# Estimates from a network trained on simulations for known or invented materials (not calculations)

When the (001) surface of C7H9Br4Sr2NO (P-1) is calculated with ML-r2SCAN+rVV10, the estimated band gap energy at the crystal face is 4.09 eV. We ran ML-r2SCAN+rVV10 on the (001) surface of BaGa2Se4 (Cccm) and found that its estimated band gap energy at the crystal face is 2.27 eV. When a (1 0 -2)-oriented surface of WO8Ta2 (P2_1/c, No. 14) is calculated with ML-r2SCAN+rVV10, the estimated band gap energy at the crystal face is 1.86 eV. When the (113) surface of CaScO2F (P4/nmm) is calculated with ML-r²SCAN, the estimated band gap energy at the crystal face is 3.55 eV. We ran ML-r2SCAN+U on the (01-12) surface of Zn4NiO6 (R-3c) and found that its estimated band gap energy at the crystal face is 0.70 eV. We ran ML-r²SCAN on a (0 0 1)-oriented surface of PdGaF6 (P-1, No. 2) and found that its estimated band gap energy at the crystal face is 0.56 eV. When the (102) surface of K2NaYbF6 (I4/mmm) is calculated with ML-r2SCAN+U, the estimated band gap energy at the crystal face is 1.41 eV. We ran ML-r²SCAN on a (1 1 0)-oriented surface of RuSr2F8 (C2/m, No. 12) and found that its estimated band gap energy at the crystal face is 0.81 eV. When a (1 0 0)-oriented surface of InVP2O8 (C2, No. 5) is calculated with ML-r2SCAN+U, the estimated band gap energy at the crystal face is 1.28 eV. We ran ML-r2SCAN+U on a (2 0 1)-oriented surface of CrAgF4 (C2, No. 5) and found that its estimated band gap energy at the crystal face is 1.47 eV. We ran ML-r²SCAN on the (201) surface of Ag2Ti2GeSe6 (C2/m) and found that its estimated band gap energy at the crystal face is 0.37 eV. When a (0 0 1)-oriented surface of AgWP2O8 (C2/m, No. 12) is calculated with ML-r2SCAN+U, the estimated band gap energy at the crystal face is 1.36 eV.